All values below are estimates from a machine-learned model of what the named method would give, not calculations or measurements. Some random noise has been added.

The ML-estimated DFT-r2SCAN value of the minimum segregation energy (interface minus semiconductor interior, at the most favourable site) for the beryllium-on-Si substitution located at the Si(100)/Na boundary (remark: an idealized interface) is about -1.3 eV.
The ML-estimated DFT-HSE06 value of the binding energy (neutral pair relative to its separate neutral parts, positive if bound) for one fluorine atom in place of a host S atom adjacent to gallium occupying one Mo site in single-layer MoS2 is 2.7 eV.
Estimated relaxed work of separation (cost per unit area of detaching the film, with the impurity on the more favourable face) for the Mo(110)/Sr-ended orthorhombic perovskite-structured SrHfO3(101) interface after the addition of 6.0 atoms/nm² of boron (remark: not checked against measurements) (ML-estimated DFT-r2SCAN): 1.3 J m⁻².
In this work, the relaxed interfacial work of separation for the In(101)/anti-anatase-structured Mo2N(100) interface after the addition of an amount of nitrogen equivalent to 0.43 ML (remark: this method has passed no lab check, and failed one on pairs that react) at the ML-estimated r2SCAN+rVV10 level is about 1.3 J m⁻².
The ML-estimated DFT-HSE06 number for the binding energy for neutral pair from neutral constituents (energy released on pairing) of the Ag–Sb complex (Ag_Ge–Sb_O) in tetragonal germanium oxide is 3.7 eV.
ML-estimated DFT-HSE06 | a pair made of a phosphorus-on-oxygen substitution and a cobalt interstitial defect in hafnium zirconate (HfZrO4) (Pc, #7, atomically ordered alloy) | complex binding energy for neutral defects (isolated defects minus complex) | about 3.5 eV
If you need the relaxed film-substrate work of separation for the Pt(111)/Al2O3(0001) (corundum type) boundary decorated with boron at a dose of 2.6e14 cm^-2 (remark: this method failed a lab check: a work of adhesion's change between two substrates), ML-estimated r2SCAN+rVV10 gives about 2.1 J m⁻².
With ML-estimated DFT-r2SCAN, the segregation energy (minimum dopant energy over interface sites minus its energy within the semiconductor) for the IrGa/Si(110) heterointerface hosting one iron atom in an interstitial position (remark: an idealized interface) is -2.51 eV.
With the ML-estimated DFT-HSE06 functional, the pairing energy (energy released on pairing) for neutral pair from neutral constituents for a Te dopant on an O site paired with an O self-interstitial (Te_{O}–Oᵢ) in theta-Al₂O₃ works out to about -0.44 eV.
In this work, the interfacial segregation energy for a single selenium atom replacing Si at the Sr/Si(100) interface (remark: an idealized interface) at the ML-estimated DFT-r2SCAN level is -2.2 eV.
In the ML-estimated DFT-r2SCAN description of the magnesium-on-Si substitution located at the Si(100)/ScGe boundary (remark: an idealized interface), the segregation energy (energy change on moving the dopant from inside the semiconductor to its most stable interface site) is -2.00 eV.
The entry for Ag(111) on MnP-structured NiGe(111) with 7.4e14 chlorine atoms per square centimetre trapped beneath the film (remark: this method has passed no lab check, and failed one on pairs that react) records the ML-estimated r2SCAN+rVV10 relaxed work of adhesion as 0.75 J m⁻².
In ML-estimated DFT-r2SCAN, the segregation energy per atom (most stable interface position minus a position inside the semiconductor) associated with a single gold interstitial at the junction of LaGe and Si(100) (remark: an idealized interface) is about -2.8 eV.
Result for the nearest-neighbour configuration of an adsorbed zinc atom and one manganese atom in place of a host Mo atom in single-layer MoSe2, ML-estimated DFT-HSE06 level, pair binding energy (energy of the isolated neutral defects minus that of the neutral pair): 1.6 eV.
Going by ML-estimated DFT-HSE06, the pair binding energy (neutral pair from neutral constituents, positive means attraction) for the Pt-Zn pair (Pt_i–Zn_i) in boron nitride (F-43m) should be 2.3 eV.
